In0.1875Ga0.8125As0.3125Sb0.6875/In0.375Al0.375Ga0.25As0.5Sb0.5 heterojunction, coherently strained to (110)-oriented GaSb / ML-HSE06 + SOC (remark: this method failed a lab check) / ΔEc (In0.375Al0.375Ga0.25As0.5Sb0.5 relative to In0.1875Ga0.8125As0.3125Sb0.6875) 0.22 eV
C12H4N2S2 (space group P-1) / ML-r2SCAN+rVV10 / E_f 0.19 eV per atom
Ti5Al4V5N2O4(0001) surface (space group R-3m) / ML-r²SCAN / surface energy γ 1.71 J/m^2
Pm-3m ScAl3(110) contact on R-3m SmSI(0001) / ML-r2SCAN+rVV10 with HSE06 band edges (remark: this method failed a lab check; 4f levels left out) / Ec − EF at the interface 0.26 eV
Mn6SiSe4 (space group I4/mmm) / ML-HSE / estimated bandgap 1.39 eV
amorphous Si72K21La7 oxynitride with 62% N / ML-r2SCAN+rVV10 (remark: a learned potential made the glass) / mass density ρm 3.15 g/cm3
In0.1875Al0.5Ga0.3125As0.4375Sb0.5625/InP0.9375As0.0625 heterojunction, coherently strained to (001)-oriented In0.375Al0.625As / ML-HSE06 + SOC (remark: this method failed a lab check) / ΔEv (In0.1875Al0.5Ga0.3125As0.4375Sb0.5625 relative to InAs0.0625P0.9375) 0.76 eV
Dy2Cr3Sn3 (space group Pmmm) / ML-r²SCAN / incompressibility 75 GPa
DyLaAu2Sb2(0001) surface (space group P-3m1) / an ML model of the study of adsorption in HSE06+D4 (starting from r2SCAN's structures) / H adsorption energy (HSE06+D4) -0.22 eV
Lu2Zr3SiSn7 (space group P3_1) / ML-r²SCAN / G-modulus 46.2 GPa
K0.5Na0.5Ta0.5Nb0.5O3/Ba0.5Pb0.5TiO3 on NdGaO3(001) / an ML model of a dielectric-dependent hybrid + SOC (remark: this method failed a lab check) / ΔEc (Ba0.5Pb0.5TiO3 relative to K0.5Na0.5Ta0.5Nb0.5O3) 0.07 eV
Mg4GaGe3(111) surface (space group Pmm2) / ML-RPBE / RPBE ΔE_ads(*N) 0.08 eV
ordered In0.5Al0.5N (space group Pmc2_1), germanium-for-aluminum substitution / ML-HSE (remark: further charges may be stable) / (+/0) defect level above the top of the valence band 2.49 eV
CuSn4Hf2S (space group Cm) / ML-r2SCAN+rVV10 / plasma frequency 3.69 eV
AgMg(110) on Sc2O3(110) (bixbyite structure) / ML-r2SCAN+rVV10 (remark: this method failed a lab check) / W_sep 1.03 J/m^2
NbAg on a-ZrO2 / ML-r²SCAN (remark: a learned potential made the glass) / unrelaxed work of separation 0.94 J/m^2